Properties predicted by machine learning for materials that may not exist.

ML-r²SCAN run on hexagonal V2GaO (P63/mmc), Ga/V site exchange, charge: 0 finished: defect formation energy E_form of a closely spaced antisite pair = 2.4 eV
ML-r²SCAN run on orthorhombic La3NO7 (Cmcm), La/N site exchange, charge: 0 finished: defect formation energy E_form of a closely spaced antisite pair = 4.4 eV
ML-r²SCAN run on orthorhombic ordered In0.5Al0.5N (Pmc21), Al/In site exchange, charge: 0 finished: defect formation energy E_form of a closely spaced antisite pair = 0.1 eV
ML-r²SCAN run on orthorhombic Ti3O3As2 (Cmcm), As/O site exchange, charge: 0 finished: defect formation energy E_form of a closely spaced antisite pair = 2.7 eV
ML-r²SCAN run on tetragonal YNi2B2C (yttrium nickel borocarbide) (I4/mmm), B/Ni site exchange, charge: 0 finished: defect formation energy E_form of a closely spaced antisite pair = 2.5 eV
ML-r²SCAN run on cubic NiSc3 (Pm-3m), Sc/Ni site exchange, charge: 0 finished: defect formation energy E_form of a closely spaced antisite pair = 1.9 eV
ML-r²SCAN run on tetragonal Co3Ga4Al (P-4n2), Co/Al site exchange, charge: 0 finished: defect formation energy E_form of a closely spaced antisite pair = 1.8 eV
ML-r²SCAN run on Ac5Te2O12 (C2/m), Ac and Te on each other's sites, charge: 0 finished: defect formation energy E_form of a closely spaced antisite pair = 1.5 eV
ML-r²SCAN run on monoclinic La2Na2O5 (C2/m), Na/La site exchange, charge: 0 finished: defect formation energy E_form of a closely spaced antisite pair = 0.7 eV
ML-r2SCAN+rVV10 run on monoclinic Y3SbO6 (P21/m), Y/Sb site exchange, charge: 0 finished: defect formation energy E_form of a closely spaced antisite pair = 1.1 eV
ML-r²SCAN run on tetragonal Zr5Ga4 (P41212), Ga/Zr site exchange, charge: 0 finished: defect formation energy E_form of a closely spaced antisite pair = 2.6 eV
ML-r²SCAN run on orthorhombic CoIn2 (Pnma), In/Co site exchange, charge: 0 finished: defect formation energy E_form of a closely spaced antisite pair = 1.7 eV
ML-r²SCAN run on rhombohedral ordered LiTa0.75Nb0.25O3 (R3), Nb/Ta site exchange, charge: 0 finished: defect formation energy E_form of a closely spaced antisite pair = 0.0 eV
ML-r²SCAN run on Ti6WRu5 (Immm), Ti and W on each other's sites, charge: 0 finished: defect formation energy E_form of a closely spaced antisite pair = 0.0 eV
ML-r²SCAN run on rhombohedral Ti2InS (R3m), In/Ti site exchange, charge: 0 finished: defect formation energy E_form of a closely spaced antisite pair = 2.7 eV
ML-r2SCAN+rVV10 run on monoclinic La4SiAs2Te (P2/m), As/Si site exchange, charge: 0 finished: defect formation energy E_form of a closely spaced antisite pair = -0.1 eV